Formula & Space group & Functional & Interband contribution to ε$_{2}$ at 3 eV \\
\hline
rhombohedral Au3 Mg3 Y1 & R-3, No. 148 & ML-DFT (r2SCAN) & 8.2 \\
cubic Cu1 Fe1 Ga1 Pt1 & F-43m, No. 216 & ML-DFT (r2SCAN) & 11.5 \\
orthorhombic Nb2 Pt3 Ta1 & Pmma, No. 51 & ML-DFT (r2SCAN) & 16.8 \\
orthorhombic Co2 La6 Sn1 & Immm, No. 71 & ML-DFT (r2SCAN) & 15.3 \\